# Values estimated by a neural network for possibly hypothetical materials

With ML-r2SCAN, we obtain for Ga₈La₂CaBa (space group Pca2₁) a cohesion energy of 3.5 eV atom⁻¹.